# Machine-learning estimates for materials that may not exist (not simulated directly)

When GaSb/InAs0.375P0.625 on GaSb(001) is calculated with ML-HSE06 with spin–orbit coupling (remark: this method failed a lab check), the conduction band offset of InAs$_{0.375}$P$_{0.625}$ with respect to GaSb is -0.6 eV.

We ran ML-HSE06 with spin–orbit coupling on the Al$_{0.5}$Ga$_{0.5}$As$_{0.625}$P$_{0.375}$/AlAs$_{1-x}$Sb$_x$ (x = 0.8125) heterojunction (substrate: InP(110)) (remark: this method failed a lab check) and found that its conduction band offset of AlAs$_{0.1875}$Sb$_{0.8125}$ with respect to Al$_{0.5}$Ga$_{0.5}$As$_{0.625}$P$_{0.375}$ is 0.2 eV.